Meanwhile, the ML-estimated forbidden gap of Pb12EuSe3I2Cl18 is 2.71 eV.